Estimated by a model fitted to DFT

| compound | theory | work of separation [J/m²] |
|---|---|---|
| hafnium tritelluride (001) [P21/m] covered by titanium ditelluride (0001) [P-3m1] | surrogate r2SCAN+rVV10 | 0.3 |